Estimated by a model fitted to DFT

{"compound": "Fm-3m Pd(110) grown on Pnma GdAlO3(001)", "method": "ML-estimated r2SCAN+rVV10", "remark": "this method failed a lab check: work of separation", "work of interfacial separation [J m⁻²]": 1.83}
{"compound": "F-43m BN(110) grown on P4/mmm K2PdCl4(201)", "method": "ML-estimated r2SCAN+rVV10", "work of interfacial separation [J m⁻²]": 0.36}
{"compound": "Fm-3m Cu(110) on I41/a BaMoO4(112)", "method": "ML-estimated r2SCAN+rVV10", "remark": "this method failed a lab check: work of separation", "work of interfacial separation [J m⁻²]": 0.84}
{"compound": "P-3m1 PtSe2(0001) on Pm-3m VRh3(100)", "method": "ML-estimated r2SCAN+rVV10", "work of interfacial separation [J m⁻²]": 2.26}
{"compound": "Fd-3m ScNi2(110) grown on P63/mmc Hf(0001)", "method": "ML-estimated r2SCAN+rVV10", "work of interfacial separation [J m⁻²]": 4.36}
{"compound": "Pm-3m YZn(110) on Pnma Co2Si(100)", "method": "ML-estimated r2SCAN+rVV10", "work of interfacial separation [J m⁻²]": 3.85}
{"compound": "Fm-3m Co(100) grown on Cmc21 SrBi2Ta2O9(100)", "method": "ML-estimated r2SCAN+rVV10", "remark": "this method failed a lab check: work of separation", "work of interfacial separation [J m⁻²]": 1.91}
{"compound": "I4/mmm WSi2(101) grown on P4/nmm TaMoN(001)", "method": "ML-estimated r2SCAN+rVV10", "work of interfacial separation [J m⁻²]": 1.85}
{"compound": "I41md NbP(001) grown on P63/mmc Sr(10-11)", "method": "ML-estimated r2SCAN+rVV10", "work of interfacial separation [J m⁻²]": 1.89}
{"compound": "Pmmn Cu3Al(100) grown on Pm-3m YMg(100)", "method": "ML-estimated r2SCAN+rVV10", "work of interfacial separation [J m⁻²]": 2.49}
{"compound": "P42/mnm IrO2(110) grown on P42/m PdS(001)", "method": "ML-estimated r2SCAN+rVV10", "remark": "this method failed a lab check: work of separation", "work of interfacial separation [J m⁻²]": 1.29}
{"compound": "C2/m Pt3Si(110) grown on P4/mmm CoPt(001)", "method": "ML-estimated r2SCAN+rVV10", "work of interfacial separation [J m⁻²]": 4.27}
{"compound": "Fm-3m Ag(100) grown on P63/mmc Sr(10-10)", "method": "ML-estimated r2SCAN+rVV10", "work of interfacial separation [J m⁻²]": 1.54}
{"compound": "Pm-3m PrB6(111) grown on Pm-3m YAg(111)", "method": "ML-estimated r2SCAN+rVV10", "work of interfacial separation [J m⁻²]": 2.1}
{"compound": "Pm-3m CoAl(110) on Fm-3m Au(111)", "method": "ML-estimated r2SCAN+rVV10", "work of interfacial separation [J m⁻²]": 3.06}
{"compound": "film of Sb(0001) on orthorhombic perovskite-type YAlO3(001)", "method": "ML-estimated r2SCAN+rVV10", "remark": "this method failed a lab check: a work of adhesion's change between two substrates", "work of separation (WoS) [J m⁻²]": 0.43}
{"compound": "Fd-3m ZrW2(110) grown on Im-3m Ra(110)", "method": "ML-estimated r2SCAN+rVV10", "work of interfacial separation [J m⁻²]": 1.92}
{"compound": "R3m MoS2(0001) grown on I-42d CuInS2(101)", "method": "ML-estimated r2SCAN+rVV10", "work of interfacial separation [J m⁻²]": 0.26}
{"compound": "film of Ti(0001) on calcite-type MgCO3(10−14)", "method": "ML-estimated r2SCAN+rVV10", "remark": "this method failed a lab check: a work of adhesion's change between two substrates", "work of separation (WoS) [J m⁻²]": 1.6}
{"compound": "C2/m TaTe2(20-1) grown on R-3m CaUO4(01-12)", "method": "ML-estimated r2SCAN+rVV10", "remark": "this method failed a lab check: work of separation", "work of interfacial separation [J m⁻²]": 0.38}
{"compound": "I4/m Nb5Te4(100) on Fm-3m AcH2(111)", "method": "ML-estimated r2SCAN+rVV10", "work of interfacial separation [J m⁻²]": 0.6}
{"compound": "Pbam Ti9Se2(100) grown on F-43m BN(110)", "method": "ML-estimated r2SCAN+rVV10", "remark": "this method failed a lab check: work of separation", "work of interfacial separation [J m⁻²]": 2.65}
{"compound": "Cmcm YGe(001) grown on Pm-3m LiTl(110)", "method": "ML-estimated r2SCAN+rVV10", "work of interfacial separation [J m⁻²]": 1.34}
{"compound": "P63/mmc PdTe(10-10) grown on Pm-3m ScF3(110)", "method": "ML-estimated r2SCAN+rVV10", "remark": "this method failed a lab check: work of separation", "work of interfacial separation [J m⁻²]": 0.33}
{"compound": "Fm-3m BaO(100) grown on P-31m SrSb2O6(10-12)", "method": "ML-estimated r2SCAN+rVV10", "work of interfacial separation [J m⁻²]": 1.15}
{"compound": "Fm-3m LiCl(100) on I4/mmm Ca4Bi2O(001)", "method": "ML-estimated r2SCAN+rVV10", "work of interfacial separation [J m⁻²]": 0.35}
{"compound": "film of Rh(111) on thortveitite-type Y2Si2O7(110)", "method": "ML-estimated r2SCAN+rVV10", "remark": "this method failed a lab check: a work of adhesion's change between two substrates", "work of separation (WoS) [J m⁻²]": 1.14}
{"compound": "Fm-3m Pd(100) on P63/mmc Os(10-11)", "method": "ML-estimated r2SCAN+rVV10", "work of interfacial separation [J m⁻²]": 5.07}
{"compound": "R-3m CdCl2(0001) on C2221 Y3TaO7(110)", "method": "ML-estimated r2SCAN+rVV10", "work of interfacial separation [J m⁻²]": 0.41}
{"compound": "P63/mmc Dy(10-10) grown on Fm-3m Co2MnAl(100)", "method": "ML-estimated r2SCAN+rVV10", "work of interfacial separation [J m⁻²]": 3.38}
{"compound": "film of Ca(001) on M′-fergusonite-type YTaO4(−111)", "method": "ML-estimated r2SCAN+rVV10", "remark": "this method failed a lab check: a work of adhesion's change between two substrates", "work of separation (WoS) [J m⁻²]": 1.13}
{"compound": "Fd-3m ScNi2(111) grown on R3m MoS2(0001)", "method": "ML-estimated r2SCAN+rVV10", "remark": "this method failed a lab check: work of separation", "work of interfacial separation [J m⁻²]": 1.64}